# Output of a DFT surrogate (not simulated directly)

β-Al0.75Ga1.25O3/β-Al1.25Ga0.75O3 on β-Al1.25Ga0.75O3(010) by an ML model of a dielectric-dependent hybrid with spin–orbit coupling (remark: this method failed a lab check) → barrier height for holes going from β-Al0.75Ga1.25O3 to β-Al1.25Ga0.75O3 0.09 eV
LaxY1−xScO3 (x = 0.5)/AgTaO3 heterostructure on LaAlO3(001) by an ML model of a dielectric-dependent hybrid with spin–orbit coupling (remark: this method failed a lab check) → barrier height for holes going from La0.5Y0.5ScO3 to AgTaO3 -0.71 eV
LaScO3/Sr0.5Pb0.5Hf0.5Ti0.5O3 heterostructure on KTaO3(001) by an ML model of a dielectric-dependent hybrid with spin–orbit coupling (remark: this method failed a lab check) → barrier height for holes going from LaScO3 to Sr0.5Pb0.5Hf0.5Ti0.5O3 -0.88 eV
BiAlxSc1−xO3 (x = 0.5)/BaxSr1−xTiO3 (x = 0.5) heterostructure on GdScO3(001) by an ML model of a dielectric-dependent hybrid with spin–orbit coupling (remark: this method failed a lab check) → barrier height for holes going from BiAl0.5Sc0.5O3 to Ba0.5Sr0.5TiO3 0.45 eV
BaHfxTi1−xO3 (x = 0.5)/BaTiO3 heterostructure on SrTiO3(001) by an ML model of a dielectric-dependent hybrid with spin–orbit coupling (remark: this method failed a lab check) → barrier height for holes going from BaHf0.5Ti0.5O3 to BaTiO3 -0.45 eV
β-AlxIn1−xGaO3 (x = 0.75)/β-Al0.5In0.25Ga1.25O3 heterostructure on β-Al1.25Ga0.75O3(−201) by an ML model of a dielectric-dependent hybrid with spin–orbit coupling (remark: this method failed a lab check) → barrier height for holes going from β-Al0.75In0.25GaO3 to β-Al0.5In0.25Ga1.25O3 -0.11 eV
SrZrxHf1−xO3 (x = 0.25)/PbZrO3 heterostructure on LSAT(001) by an ML model of a dielectric-dependent hybrid with spin–orbit coupling (remark: this method failed a lab check) → barrier height for holes going from SrZr0.25Hf0.75O3 to PbZrO3 -1.29 eV
PbHfxSn1−xO3 (x = 0.25)/LaScO3 heterostructure on Ba0.5Sr0.5HfO3(001) by an ML model of a dielectric-dependent hybrid with spin–orbit coupling (remark: this method failed a lab check) → barrier height for holes going from PbHf0.25Sn0.75O3 to LaScO3 0.53 eV
KTaO3/BaZrxTi1−xO3 (x = 0.25) heterostructure on PrScO3(001) by an ML model of a dielectric-dependent hybrid with spin–orbit coupling (remark: this method failed a lab check) → barrier height for holes going from KTaO3 to BaZr0.25Ti0.75O3 -0.06 eV
KxAg1−xNbO3 (x = 0.5)/BaxPb1−xHfO3 (x = 0.5) heterostructure on KTaO3(001) by an ML model of a dielectric-dependent hybrid with spin–orbit coupling (remark: this method failed a lab check) → barrier height for holes going from K0.5Ag0.5NbO3 to Ba0.5Pb0.5HfO3 -0.26 eV
SrHfO3/BiScO3 heterostructure on Sr0.5Pb0.5Sn0.5Ti0.5O3(001) by an ML model of a dielectric-dependent hybrid with spin–orbit coupling (remark: this method failed a lab check) → barrier height for holes going from SrHfO3 to BiScO3 -1.32 eV
β-(AlxGa1−x)2O3 (x = 0.375)/β-(AlxGa1−x)2O3 (x = 0.625) heterostructure on β-Al0.5Ga1.5O3(−201) by an ML model of a dielectric-dependent hybrid with spin–orbit coupling (remark: this method failed a lab check) → barrier height for holes going from β-Al0.75Ga1.25O3 to β-Al1.25Ga0.75O3 0.17 eV
PbTiO3/LaAlxGa1−xO3 (x = 0.25) heterostructure on Sr0.5Ca0.5SnO3(001) by an ML model of a dielectric-dependent hybrid with spin–orbit coupling (remark: this method failed a lab check) → barrier height for holes going from PbTiO3 to LaAl0.25Ga0.75O3 1.10 eV
La0.5Y0.5Al0.5In0.5O3/PbSnO3 heterostructure on LaInO3(001) by an ML model of a dielectric-dependent hybrid with spin–orbit coupling (remark: this method failed a lab check) → barrier height for holes going from La0.5Y0.5Al0.5In0.5O3 to PbSnO3 -0.62 eV
β-Al1.5In0.5O3/β-Al0.5In0.25Ga1.25O3 on β-Ga2O3(−201) by an ML model of a dielectric-dependent hybrid with spin–orbit coupling (remark: this method failed a lab check) → barrier height for holes going from β-Al1.5In0.5O3 to β-Al0.5In0.25Ga1.25O3 -0.21 eV
β-(AlxGa1−x)2O3 (x = 0.75)/β-Ga2O3 heterostructure on β-Al1.5In0.25Ga0.25O3(−201) by an ML model of a dielectric-dependent hybrid with spin–orbit coupling (remark: this method failed a lab check) → barrier height for holes going from β-Al1.5Ga0.5O3 to β-Ga2O3 -0.40 eV
KTaxSb1−xO3 (x = 0.25)/KTaxSb1−xO3 (x = 0.5) heterostructure on Sr0.5Pb0.5SnO3(001) by an ML model of a dielectric-dependent hybrid with spin–orbit coupling (remark: this method failed a lab check) → barrier height for holes going from KTa0.25Sb0.75O3 to KTa0.5Sb0.5O3 0.05 eV
BaHf0.75Ti0.25O3/KNbO3 on LaSc0.25In0.75O3(001) by an ML model of a dielectric-dependent hybrid with spin–orbit coupling (remark: this method failed a lab check) → barrier height for holes going from BaHf0.75Ti0.25O3 to KNbO3 -0.41 eV
Ba0.5Pb0.5Hf0.75Ge0.25O3/SrSnO3 on K0.5Ag0.5NbO3(001) by an ML model of a dielectric-dependent hybrid with spin–orbit coupling (remark: this method failed a lab check) → barrier height for holes going from Ba0.5Pb0.5Hf0.75Ge0.25O3 to SrSnO3 1.21 eV
β-Al0.25In0.5Ga1.25O3/β-Ga2O3 heterostructure on β-AlGaO3(010) by an ML model of a dielectric-dependent hybrid with spin–orbit coupling (remark: this method failed a lab check) → barrier height for holes going from β-Al0.25In0.5Ga1.25O3 to β-Ga2O3 0.23 eV
β-Ga2O3/β-AlxIn1−xGaO3 (x = 0.5) heterostructure on β-AlIn0.5Ga0.5O3(010) by an ML model of a dielectric-dependent hybrid with spin–orbit coupling (remark: this method failed a lab check) → barrier height for holes going from β-Ga2O3 to β-Al0.5In0.5GaO3 -0.17 eV
K0.5Ag0.5Nb0.75Sb0.25O3/Ba0.5Pb0.5Hf0.25Ti0.75O3 on Na0.5Ag0.5NbO3(001) by an ML model of a dielectric-dependent hybrid with spin–orbit coupling (remark: this method failed a lab check) → barrier height for holes going from K0.5Ag0.5Nb0.75Sb0.25O3 to Ba0.5Pb0.5Hf0.25Ti0.75O3 -0.72 eV
β-(AlxGa1−x)2O3 (x = 0.75)/β-Ga2O3 heterostructure on β-Al0.5In0.5GaO3(−201) by an ML model of a dielectric-dependent hybrid with spin–orbit coupling (remark: this method failed a lab check) → barrier height for holes going from β-Al1.5Ga0.5O3 to β-Ga2O3 -0.32 eV
β-Al0.25In0.25Ga1.5O3/β-AlGaO3 on β-Al0.75Ga1.25O3(001) by an ML model of a dielectric-dependent hybrid with spin–orbit coupling (remark: this method failed a lab check) → barrier height for holes going from β-Al0.25In0.25Ga1.5O3 to β-AlGaO3 0.18 eV
LaxY1−xScO3 (x = 0.5)/LaAlxLu1−xO3 (x = 0.75) heterostructure on SrZr0.25Ti0.75O3(001) by an ML model of a dielectric-dependent hybrid with spin–orbit coupling (remark: this method failed a lab check) → barrier height for holes going from La0.5Y0.5ScO3 to LaAl0.75Lu0.25O3 -0.19 eV
β-(AlxGa1−x)2O3 (x = 0.375)/β-AlxIn1−xGaO3 (x = 0.75) heterostructure on β-Al0.25Ga1.75O3(−201) by an ML model of a dielectric-dependent hybrid with spin–orbit coupling (remark: this method failed a lab check) → barrier height for holes going from β-Al0.75Ga1.25O3 to β-Al0.75In0.25GaO3 -0.18 eV
Sr0.5Pb0.5TiO3/La0.5Y0.5ScO3 on AgTaO3(001) by an ML model of a dielectric-dependent hybrid with spin–orbit coupling (remark: this method failed a lab check) → barrier height for holes going from Sr0.5Pb0.5TiO3 to La0.5Y0.5ScO3 1.00 eV
BiScO3/BaxCa1−xSnO3 (x = 0.5) heterostructure on PbSnO3(001) by an ML model of a dielectric-dependent hybrid with spin–orbit coupling (remark: this method failed a lab check) → barrier height for holes going from BiScO3 to Ba0.5Ca0.5SnO3 1.42 eV
β-Al0.75Ga1.25O3/β-Al1.25In0.25Ga0.5O3 on β-Al1.25Ga0.75O3(010) by an ML model of a dielectric-dependent hybrid with spin–orbit coupling (remark: this method failed a lab check) → barrier height for holes going from β-Al0.75Ga1.25O3 to β-Al1.25In0.25Ga0.5O3 0.15 eV
BaHfxTi1−xO3 (x = 0.25)/BiScO3 heterostructure on CaSnO3(001) by an ML model of a dielectric-dependent hybrid with spin–orbit coupling (remark: this method failed a lab check) → barrier height for holes going from BaHf0.25Ti0.75O3 to BiScO3 -1.00 eV
CaxPb1−xHfO3 (x = 0.5)/KTaO3 heterostructure on BaSnO3(001) by an ML model of a dielectric-dependent hybrid with spin–orbit coupling (remark: this method failed a lab check) → barrier height for holes going from Ca0.5Pb0.5HfO3 to KTaO3 0.76 eV
PbZrxSn1−xO3 (x = 0.75)/PbZrxHf1−xO3 (x = 0.75) heterostructure on PbZr0.75Sn0.25O3(001) by an ML model of a dielectric-dependent hybrid with spin–orbit coupling (remark: this method failed a lab check) → barrier height for holes going from PbZr0.75Sn0.25O3 to PbZr0.75Hf0.25O3 -0.09 eV